Machine-learning estimates, not calculations

orthorhombic Rh2S3(010)/cubic TaRuSb(110) was studied in estimated r²SCAN+rVV10, where its work per unit area to separate the interface into two free surfaces equals 2.95 J/m^2.

Within estimated r²SCAN+rVV10, YVO4(100) with a Cu(111) overlayer (remark: this method failed a lab check: a work of adhesion's change between two substrates) is found to have a reversible work per unit area to separate the interface into two free surfaces of 0.74 J/m^2.

rhombohedral Ti8C5(0001)/tetragonal ScVO4(100) was studied in estimated r²SCAN+rVV10 (remark: this method failed a lab check: work of separation), where its work per unit area to separate the interface into two free surfaces equals 3.46 J/m^2.

trigonal ZrSe2(0001)/hexagonal InGaO3(10-12) was studied in estimated r²SCAN+rVV10, where its work per unit area to separate the interface into two free surfaces equals 0.31 J/m^2.

cubic ZrN(100)/cubic Y2Ti2O7(100) was studied in estimated r²SCAN+rVV10 (remark: this method failed a lab check: work of separation), where its work per unit area to separate the interface into two free surfaces equals 1.59 J/m^2.

Within estimated r²SCAN+rVV10, P43212 Y2Ge2O7(100) on P63mc CuI(10-10) is found to have a work per unit area to separate the interface into two free surfaces of 0.63 J/m^2.

P-31m Li2ZrF6(10-10) on Immm CsS(010) was studied in estimated r²SCAN+rVV10, where its work per unit area to separate the interface into two free surfaces equals 0.31 J/m^2.

Fd-3m LiGa(111) on P3121 BaZnO2(0001) was studied in estimated r²SCAN+rVV10 (remark: this method failed a lab check: work of separation), where its work per unit area to separate the interface into two free surfaces equals 0.97 J/m^2.